We used a machine-learned model to estimate what the named method would give for every value below; these are not calculations or measurements. Some random noise has been added.

[estimated HSE06] The complex binding energy (positive means attraction) for neutral pair from neutral constituents for a nearest-neighbor Be$_{Si}$–Mo$_{i}$ pair in Si is about 2.46 eV.
Note on a single copper interstitial held at a vacancy with two N on neighbouring lattice sites in Si-I (remark: all defects neutral): interstitial trapping energy with estimated HSE06 is 2.65 eV.
Density functional theory with estimated HSE06 puts the E_bind (neutral defects, energy cost of separating the pair) for the C–Au complex (C_i–Au_i) in rutile GeO2 at 0.9 eV.
Result for the RuAl (110)/TaB (111) junction incorporating 0.56 ML of boron (remark: this method has passed no lab check, and failed one on pairs that react), estimated r2SCAN+rVV10 level, separation energy per unit area (after relaxation, impurity kept on the side that minimizes the energy): about 4.4 J m-2.
With exchange and correlation described by estimated HSE06, the binding energy of the added interstitial for an extra molybdenum atom between lattice sites trapped by a single SeV defect in diamond cubic Si (remark: all defects neutral) is 3.1 eV.
The estimated HSE06 pairing energy (neutral pair from neutral constituents, > 0 is attractive) for O at an interstitial site neighboring Ag at an interstitial site in diamond cubic elemental silicon (Fd$\bar{3}$m) is about 0.2 eV.
The value we adopt for the estimated HSE06 E$_{bind}$ (> 0 is attractive) for neutral pair from neutral constituents of the Ga$_\text{Si}$–F$_\text{Si}$ pair in diamond cubic silicon (Fd-3m, no. 227) is about 1.5 eV.
In the estimated HSE06 description of the Ca(W)-Ag(i) complex in 2H-WS2, the binding energy of the complex (neutral pair from neutral constituents, positive if bound) is about 1.8 eV.
For an interface between Nb (bcc) and Ge (111) containing an extra tantalum atom between lattice sites (remark: an idealized interface), the estimated r2SCAN dopant segregation energy is -4.01 eV.
Checked the estimated r2SCAN energy of segregation (dopant at the optimal interface site minus dopant in the semiconductor) for carbon on the Si sublattice in the interfacial region of Zr2Ag/Si (001) (remark: an idealized interface) and got -1.2 eV.
For the Sc interstitial complexed with Na at a substitutional site in Si, we find the estimated HSE06 binding energy (positive if they attract) (between neutral defects) to be about 3.2 eV.
For a system consisting of the (V_La–Sr_La) defect complex in A-lanthanum sesquioxide, the estimated HSE06 complex binding energy (isolated defects minus complex) for neutral pair from neutral constituents is -0.4 eV.
Next is the Zn_Si-Sn_Ge complex in zinc-blende SiGe (F-43m, No. 216, atomically ordered alloy), where estimated HSE06 puts the binding energy (positive if they attract) (between neutral defects) at about 0.38 eV.
Estimated HSE06 | Na on Ge's site next to interstitial B in diamond-cubic Ge (Fd-3m) | complex binding energy (neutral pair from neutral constituents, positive = bound) | 4.2 eV
Note that the estimated r2SCAN work of separation (relaxed separated slabs minus the joined interface, per unit area, with the impurity on its preferred side) for an interface holding 6.2e14 atoms/cm² of oxygen between Sn (100) and rock salt-type TaN (001) (remark: not checked against measurements) is 0.3 J m-2.
Property: segregation energy per atom (most stable interface position minus a position inside the semiconductor); system: nitrogen occupying one Si site located at the Si (001)/Rh2Ge boundary (remark: an idealized interface); estimated r2SCAN value: -1.7 eV.
Density functional theory with estimated r2SCAN+rVV10 puts the impurity-modified work of separation for TiN (110) coated with Cu (111), with oxygen at a coverage of 0.17 ML at the boundary (remark: this method has passed no lab check, and failed one on pairs that react) at about 1.57 J m-2.
Our estimated r2SCAN estimate of the film-substrate work of separation (including relaxation, with the impurity remaining on the surface where it is more stable) for Ni (111) on NiGe (210) with carbon at 4.0 atoms per nm² trapped beneath the film (remark: not checked against measurements) is about 2.5 J m-2.
